Estimated by a model fitted to DFT

1. Im-3m W(111) on Fm-3m ScAs(100): estimated r2SCAN+rVV10 work of separation (WoS) 2.6 J m-2
2. Pm-3m TiRe(110) on P42/mnm SnO2(100): estimated r2SCAN+rVV10 (remark: this method failed a lab check: work of separation) work of separation (WoS) 4 J m-2
3. cubic LaZn (100) on top of C15 HfMo2 (100): estimated r2SCAN+rVV10 work of separation (WoS) 3.5 J m-2
4. cubic LaPt2 (111) on top of hexagonal Sc2O2S (0001): estimated r2SCAN+rVV10 (remark: this method failed a lab check: work of separation) work of separation (WoS) 1.3 J m-2